In place of calculations or measurements, all entries below give a machine-learned model's estimate of what the named method would yield. Some random noise has been added.

For SiGe, ordered as zinc blende (the real alloy is random) with an interstitial Au atom sitting right next to Se substituting for Si, the pair dissociation energy (energy needed to split the neutral pair into isolated neutral defects) at the ML-HSE06 level of theory is about 1.4 eV.
The ML-HSE06 number for the incremental interstitial binding energy of the Zr interstitial bound to a vacancy whose nearest neighbours include two Ge in Si (remark: all defects neutral) is 3.3 eV.
Modelling the V_In defect as a nearest neighbour of Nb at a site normally held by In in In2O3 with ML-HSE06, one finds that the binding energy (neutral pair relative to its separate neutral parts, positive if bound) is 3.61 eV.
For a system consisting of the S-on-Se substitution next to the Co adatom in monolayer WSe2, the ML-HSE06 pair dissociation energy (energy needed to split the neutral pair into isolated neutral defects) is about 0.4 eV.
Property: film-substrate work of separation (including relaxation, with the impurity remaining on the surface where it is more stable); system: Pd(111) on WO3(010) (monoclinic tungsten trioxide structure) with F at a coverage of 0.82 ML between them (remark: not checked against measurements); ML-r2SCAN value: about 0.3 J/m².
In the ML-r2SCAN+rVV10 description of Pd(001) bonded to tugarinovite-type MoO2(100) with 2.4 S atoms per square nanometre in between (remark: this method has passed no lab check, and failed one on pairs that react), the relaxed separation energy per unit area is about 1.3 J/m2.
This section concerns one Zr atom in an interstitial position immediately neighbouring the Bi-on-O substitution in hexagonal La2O3, whose defect-pair binding energy (all species neutral, positive for attraction) in ML-HSE06 is about 3.13 eV.
Checked the ML-r2SCAN segregation energy (dopant energy at the best interface site minus that inside the semiconductor) for Se substituting for Si placed at the Hf2Pd (relaxed from COD 1522586)-on-Si(001) interface (remark: an idealized interface) and got -2.56 eV.
In the ML-HSE06 description of LaAlO3 (R-3c) containing the Bi_La substitutional defect and an interstitial Zn atom as nearest neighbours, the pair binding energy (energy of the isolated neutral defects minus that of the neutral pair) is about 2.5 eV.
For the Na_i defect and Sb occupying one Zn site side by side in zinc-blende ZnS, ML-HSE06 gives the neutral complex binding energy as 1.4 eV.
For reference, the ML-HSE06 neutral-pair binding energy for Cr on a host lattice site immediately neighbouring a single C interstitial in germanium is 3.0 eV.
Method: ML-HSE06; property: association energy (energy released on pairing, with all species neutral); structure: a complex of interstitial N and one W atom in an interstitial position at nearest-neighbour separation in crystalline InGaZnO4, with Ga and Zn ordered in rows; value: about 5.12 eV.
If you need the interface segregation energy (referenced to the dopant inside the semiconductor, negative if the best interface site attracts it) for the Ni interstitial at the ReSi/Si(111) interface (remark: an idealized interface), ML-r2SCAN gives -1.2 eV.
Method: ML-r2SCAN; property: dopant segregation energy; structure: ZrSi on Si(110) with substitutional Sb at the interface (remark: an idealized interface); value: about -0.5 eV.
The predicted relaxed adhesion energy (work per area to split the interface, minimized over which surface keeps the impurity) for a film of Cu(001) on MgCO3(10-14) (calcite structure) with 11.9 B atoms per square nanometre at the interface (remark: not checked against measurements), using ML-r2SCAN, is about 0.1 J/m2.
This section concerns the 1NN complex of Re occupying one Ge site with substitutional C on the Ge site in germanium, whose defect-pair binding energy (all species neutral, positive for attraction) in ML-HSE06 is 1.08 eV.
Based on ML-HSE06, the binding energy (energy released when two neutral defects form a neutral pair) for zinc-blende AlAs with one H atom in an interstitial position sitting right next to an interstitial Sc atom is estimated at about 2.4 eV.
Note that the ML-HSE06 incremental binding energy (separate cluster and interstitial minus the combined complex, all neutral) for a single Li interstitial added to a cluster of two Bi substituted next to a vacancy in silicon is 1.5 eV.
